Approximate values from a learned model for possibly hypothetical materials (not first-principles results):

GaTeSeS glass (atomic ratio Ga:Te:Se:S = 17:7:47:29) by ML-r2SCAN+D3 (remark: a learned potential made the glass) → predicted E_gap (excl. tail states) 1.2 eV
Sr–Si–Al–O glass (31.2 at.% Sr, 11.4 at.% Si, 1.3 at.% Al and 56 at.% O) by ML-HSE06 (remark: a learned potential made the glass) → predicted bandgap energy with band tails included 4.6 eV
amorphous As73La14Al13 oxide by ML-HSE06 (remark: a learned potential made the glass) → predicted bandgap energy with band tails included 4.7 eV
Al–Y–Si–O glass (20.5 at.% Al, 16.2 at.% Y, 2.8 at.% Si and 60.6 at.% O) by ML-r2SCAN (remark: a learned potential made the glass) → predicted bandgap energy with band tails included 4.3 eV
Si–La–Nb–O glass (22.9 at.% Si, 6.4 at.% La, 4.4 at.% Nb and 66.3 at.% O) by ML-HSE06 (remark: a learned potential made the glass) → predicted bandgap energy with band tails included 5.0 eV
amorphous Si96Mg4 oxynitride with 6% N by ML-r2SCAN (remark: a learned potential made the glass) → predicted bandgap energy with band tails included 4.4 eV
amorphous Ga23S8As5Se29Te35 by ML-HSE06 (remark: a learned potential made the glass) → predicted E_gap (excl. tail states) 1.6 eV
Si–Sr–Y–O–N glass (28.6 at.% Si, 6.4 at.% Sr, 4.8 at.% Y, 39.2 at.% O and 21.1 at.% N) by ML-HSE06 (remark: a learned potential made the glass) → predicted bandgap energy with band tails included 4.4 eV
SiAsTe glass (atomic ratio Si:As:Te = 15:6:79) by ML-HSE06 (remark: a learned potential made the glass) → predicted E_gap (excl. tail states) 1.4 eV
Y–Ge–O glass (21 at.% Y, 15.8 at.% Ge and 63.2 at.% O) by ML-r2SCAN (remark: a learned potential made the glass) → predicted bandgap energy with band tails included 4.0 eV
Si–Ta–O glass (21.9 at.% Si, 9.8 at.% Ta and 68.3 at.% O) by ML-r2SCAN (remark: a learned potential made the glass) → predicted bandgap energy with band tails included 4.2 eV
SiAsSbTe glass (atomic ratio Si:As:Sb:Te = 26:20:21:33) by ML-HSE06 (remark: a learned potential made the glass) → predicted E_gap (excl. tail states) 1.5 eV
GeAsS glass (atomic ratio Ge:As:S = 23:38:39) by ML-HSE06 (remark: a learned potential made the glass) → predicted E_gap (excl. tail states) 2.1 eV
Si–Ta–Mg–Ti–O–N glass (15.6 at.% Si, 12 at.% Ta, 5.1 at.% Mg, 3.6 at.% Ti, 43.9 at.% O and 19.7 at.% N) by ML-r2SCAN (remark: a learned potential made the glass) → predicted bandgap energy with band tails included 2.3 eV
Si–Al–O–N glass (31.5 at.% Si, 3.1 at.% Al, 60.8 at.% O and 4.6 at.% N) by ML-HSE06 (remark: a learned potential made the glass) → predicted bandgap energy with band tails included 5.5 eV
Si–Al–Sc–Y–O–N glass (14.7 at.% Si, 11.3 at.% Al, 7.6 at.% Sc, 4.2 at.% Y, 58.5 at.% O and 3.7 at.% N) by ML-HSE06 (remark: a learned potential made the glass) → predicted bandgap energy with band tails included 5.0 eV
amorphous As41Ga8S51 by ML-HSE06 (remark: a learned potential made the glass) → predicted E_gap (excl. tail states) 2.3 eV
amorphous Si40Te60 by ML-HSE06 (remark: a learned potential made the glass) → predicted E_gap (excl. tail states) 1.8 eV
Ge–Mg–Al–O glass (20.3 at.% Ge, 11.9 at.% Mg, 6.1 at.% Al and 61.7 at.% O) by ML-HSE06 (remark: a learned potential made the glass) → predicted bandgap energy with band tails included 4.6 eV
GeSiAsSeS glass (atomic ratio Ge:Si:As:Se:S = 9:26:6:31:28) by ML-HSE06 (remark: a learned potential made the glass) → predicted E_gap (excl. tail states) 2.8 eV
Al–Si–Ti–O glass (20.2 at.% Al, 11 at.% Si, 5.5 at.% Ti and 63.3 at.% O) by ML-r2SCAN (remark: a learned potential made the glass) → predicted bandgap energy with band tails included 3.1 eV
Si–Sc–Al–O glass (26.1 at.% Si, 7.3 at.% Sc, 1.4 at.% Al and 65.2 at.% O) by ML-r2SCAN (remark: a learned potential made the glass) → predicted bandgap energy with band tails included 4.4 eV
Y–Sr–Si–O glass (27.7 at.% Y, 10.4 at.% Sr, 3.3 at.% Si and 58.6 at.% O) by ML-HSE06 (remark: a learned potential made the glass) → predicted bandgap energy with band tails included 4.7 eV
amorphous Sb74Y15La11 oxynitride with 11% N by ML-r2SCAN (remark: a learned potential made the glass) → predicted bandgap energy with band tails included 2.5 eV
GaSbTe glass (atomic ratio Ga:Sb:Te = 12:55:33) by ML-HSE06 (remark: a learned potential made the glass) → predicted E_gap (excl. tail states) 1.2 eV
Si–Ta–O–N glass (20.3 at.% Si, 14.7 at.% Ta, 40.3 at.% O and 24.7 at.% N) by ML-HSE06 (remark: a learned potential made the glass) → predicted bandgap energy with band tails included 3.2 eV
amorphous As29Si14Ge11Se46 by ML-HSE06 (remark: a learned potential made the glass) → predicted E_gap (excl. tail states) 2.2 eV
amorphous Si18Ge16Te66 by ML-HSE06 (remark: a learned potential made the glass) → predicted E_gap (excl. tail states) 1.5 eV
amorphous Sb44Ga56 by ML-r2SCAN+D3 (remark: a learned potential made the glass) → predicted E_gap (excl. tail states) 1.3 eV
GaGeSiTeSe glass (atomic ratio Ga:Ge:Si:Te:Se = 11:27:13:37:12) by ML-HSE06 (remark: a learned potential made the glass) → predicted E_gap (excl. tail states) 1.6 eV
Si–Mg–Y–O–N glass (33.5 at.% Si, 3.1 at.% Mg, 1.9 at.% Y, 38.8 at.% O and 22.8 at.% N) by ML-HSE06 (remark: a learned potential made the glass) → predicted bandgap energy with band tails included 4.5 eV
amorphous Si47Al45La8 oxynitride with 8% N by ML-HSE06 (remark: a learned potential made the glass) → predicted bandgap energy with band tails included 4.9 eV